Machine-learning estimates for known or invented materials (not first-principles results):

We ran ML-r2SCAN on a neutral In vacancy in InC [Pcc2] (In-rich) and found that its formation enthalpy is 1.32 eV.

When an Ir₂P (110)/cubic CdS (110) stack is calculated with ML-r²SCAN+rVV10 with HSE06 band edges (remark: this method failed a lab check), the Schottky barrier height for electrons is 0.17 eV.

We ran ML-r2SCAN on amorphous La46Ti28Ge13Ta13 oxide (remark: a learned potential made the glass) and found that its E_form is -3.21 eV atom⁻¹.

When Gd(TeO₃)Br [Pnma, orthorhombic] (at 300 K) is calculated with ML-r2SCAN, the monoisotopic lattice thermal conductivity is 1.18 W m-1 K-1.

We ran ML-r2SCAN on Ir at infinite dilution in Zr [P6/mmm, hexagonal] and found that its heat of solution ΔH_sol from the pure element is -0.76 eV.

When the Sr-Rh-Ga compound Sr₃Rh₄Ga₄ [I4̄3m, cubic] is calculated with ML-r2SCAN, the ħω_p is 2.32 eV.

We ran ML-r²SCAN+rVV10 on amorphous (In₂O₃)₀.₅₂₇(SnO₂)₀.₂₆(SiO₂)₀.₂₁₄ (remark: a learned potential made the glass) and found that its Young's modulus of elasticity is 104 GPa.

We ran ML-r2SCAN on PuMgUNiAu₂ [R3̄m, rhombohedral] and found that its ΔEf is -0.46 eV atom⁻¹.

We ran ML-r²SCAN+rVV10 with HSE06 band edges on a substitutional S impurity at the Sb site in strontium magnesium bismuth antimonide (Sr₂MgBiSb) [Cmc2₁, orthorhombic] (in the growth that favours it most) (remark: further charges may be stable) and found that its midgap formation energy is 1.33 eV.

When amorphous Fe64Ca25Co11 is calculated with ML-r2SCAN (remark: a learned potential made the glass), the E_form is 0.17 eV atom⁻¹.

When B-ended AlB₂ (0001) covered by Re (0001) is calculated with ML-r²SCAN+rVV10 (remark: this method failed a lab check), the interfacial work of separation is 4.69 J m⁻².

When monolayer PtTe2 on In(101) is calculated with ML-r²SCAN+rVV10, the rigid work of separation is 0.57 J m⁻².

When yttrium zirconium hafnium nitride (Y₇ZrHf₄N₁₆) [P1̄, triclinic] is calculated with ML-r²SCAN, quasi-harmonic to first order, the mean linear thermal expansion coefficient at 300 K from r2SCAN is 7.3 ppm/K.

We ran ML-HSE06 on Sr4Ti11O26 [P1] and found that its ε∞ is 4.56.

We ran ML-r2SCAN on NaPd4Sb12 [Im-3] and found that its modulus of rigidity (G) is 22.7 GPa.

When the (010) facet of Ca-Pt-Mg compound CaPt₃Mg₂ [Cmmm, orthorhombic] is calculated with ML-r²SCAN+rVV10, the surface energy per unit area is 1.40 J m⁻².